Surrogate-model predictions

ML-r2SCAN+rVV10 gives the CdTe(100)/BaTe(100) interface (remark: this method failed a lab check) a work of separation of 0.55 J/m².
ML-DFT (r2SCAN) predicts that a (11-20)-oriented surface of rhombohedral LiSeF5 [R3m] (from the bulk band edges) has an ionization energy of 8.75 eV.
ML-DFT (r2SCAN) gives amorphous Ca0.89Sc0.11OxNy (N/(N+O) = 0.08) (remark: a learned potential made the glass) a static dielectric constant of 14.9.
ML-DFT (r2SCAN) gives PdThSe2 [P3m1] a mean electron mass of 1.30 m_e.
ML-r2SCAN+rVV10 with HSE06 band edges gives Tl(0001) on Sc2Si2O7(111) (thortveitite structure) an electron barrier of 1.82 eV.
ML-DFT (r2SCAN) gives amorphous SiO2-P2O5-Al2O3 (26.6 mol% P2O5 and 3.2 mol% Al2O3, balance SiO2) (remark: a learned potential made the glass) a static dielectric constant of 4.24.
ML-r2SCAN+rVV10 predicts that C20K17NO2 [P1] has a mean electron mass of 2.27 m_e.
ML-DFT (r2SCAN) gives trigonal LaSbSiO6 [P-31c] a hole mass of 4.3 m_e.
ML-hybrid DFT (HSE06) gives Li substituting for Mg in CaTi2O4-type magnesium aluminium oxide (remark: further charges may be stable) a transition level above valence band (0/-1) of 0.72 eV.
ML-r2SCAN with HSE06 band edges gives V3Ir on AlN(0001) (remark: this method failed a lab check) an electron barrier of 2.63 eV.
ML-r2SCAN+rVV10 with HSE06 band edges gives the GaAs(110)/hexagonal ZnS(10-10) [4H polytype] heterointerface a valence offset (film less substrate) of 1.44 eV.
ML-hybrid DFT (HSE06) gives trigonal K3(TeO3)I [P3] a predicted band gap of 4.88 eV.
ML-DFT (r2SCAN) predicts that tetragonal HfW4V [P4mm] has a bulk modulus of 244 GPa.
ML-DFT (r2SCAN) predicts that H-terminated diamond(110) contacted by Rh2Si has an interface energy of 0.80 J/m².
ML-r2SCAN+rVV10 gives amorphous Sb71Se29 (remark: a learned potential made the glass) a formation energy of 0.00 eV/atom.
ML-DFT (r2SCAN) predicts that Fe63Zr21Ca16 glass (remark: a learned potential made the glass) has a formation energy of 0.15 eV/atom.
ML-r2SCAN+rVV10 gives amorphous Si16Te76As8 (remark: a learned potential made the glass) a density of 5.04 g/cm³.
ML-DFT (r2SCAN) gives monoclinic CaDyMg4IrRh [P2_1/m] a phonon-limited resistivity at 300 K of 27.5 μΩ cm.
ML-DFT (r2SCAN) gives the SiO2–crystalline Hf3TiN4 interface (remark: a learned potential made the glass) a unrelaxed work of separation of 0.69 J/m².
ML-r2SCAN+rVV10 gives Ba2SbAs [Pca21] a predicted band gap of 0.48 eV.
ML-DFT (r2SCAN) gives monoclinic Zr2Co2Si2C [C2/m] a bulk modulus of 191 GPa.
ML-DFT (r2SCAN) gives BaLu2Ga8O16 [P1] a static permittivity of 13.7.
ML-r2SCAN+rVV10 gives amorphous GeO2-BaO (31 mol% BaO, balance GeO2) (remark: a learned potential made the glass) a formation energy of -2.17 eV/atom.
ML-DFT (r2SCAN) gives Mg3W6I2N6O11 [I-42d] a shear modulus of 31.8 GPa.